Estimated by a model fitted to DFT

Task: estimate the estimated HSE06 hybrid DFT result for the potassium–carbon complex (K_{i}–C_{Zr}) in monoclinic zirconium oxide in #14.
Answer: binding energy of the complex (positive means attraction) for Fermi level at the conduction band minimum 2.05 eV

Q: What does estimated HSE06 hybrid DFT give for the fluorine–tantalum complex (F_{i}–Ta_{Zn}) in indium gallium zinc oxide in #10 (an ordered alloy)?
A: The binding energy of the complex (positive means attraction) for neutral defects is 2.9 eV.